{"formula": "Co1 Pt2", "sg": "#71", "xc": "ML-DFT (r2SCAN)", "predicted band gap including spin-orbit coupling [eV]": 0.00}
{"formula": "Y4Sc15IrC6", "sg": "P21/c", "xc": "ML-DFT (r2SCAN)", "maximum local spin magnetic moment μ_spin within a sphere [μ_B]": 0.20}
{"formula": "Mg1 Rh3 Sb3 Ta1 V1", "sg": "#8", "xc": "ML-hybrid DFT (HSE06)", "predicted band gap including spin-orbit coupling [eV]": 1.11}
{"formula": "Al1 Y1 Zn11", "sg": "#12", "xc": "ML-DFT (r2SCAN)", "largest principal plasma frequency [eV]": 6.58}